Machine-learning estimates, not calculations

monoclinic ZrO2 (P21/c), B on the Zr site paired with B substituting for Zr by ML-HSE06 (remark: shallow levels aren't counted) → transition level for -2/-4 relative to the VBM 4.99 eV
4H-SiC (P63mc), single Be atom replacing Si immediately neighbouring N at an interstitial site by ML-HSE06 (remark: shallow levels aren't counted) → transition level above valence band (+1/0) 0.78 eV
wurtzite AlN, complex of a C_i interstitial and interstitial hydrogen by ML-HSE06 (remark: shallow levels aren't counted) → position of the +3/+1 level above the VBM 1 eV